Compound	Symmetry	System	Functional	Ionization potential [eV]
CdNa2F4	Pbam, orthorhombic	(010) facet	ML-r²SCAN+rVV10	7.48